These calculated values have been blurred a little, so none is exact

polar orthorhombic HfO2 (Pca21), interstitial H atom and the F_O substitutional defect on neighbouring sites / approximate HSE06 / binding energy (positive if they attract) (F_O(-1) + H_i(-1) → F_O–H_i(-2)): 0.66 eV
diamond cubic Si (Fd-3m), nearest-neighbour configuration of one Te atom in place of a host Si atom and Sb on the Si sublattice / approximate HSE06 / binding energy (positive if they attract) (Sb_Si(+1) + Te_Si(+2) → Sb_Si–Te_Si(+3)): -0.5 eV
θ-Al2O3 (C2/m), Si_Al-V_Al complex / approximate HSE06 (remark: the host may rearrange around Si_Al–v_Al(+1)) / defect-pair binding energy for Si_Al(+1) + v_Al(0) → Si_Al–v_Al(+1): -0.08 eV
wurtzite GaN, complex of C on the Ga site and a Ga vacancy / approximate HSE06 / complex binding energy, C_Ga(+1) + v_Ga(+1) → C_Ga–v_Ga(+2): 1.45 eV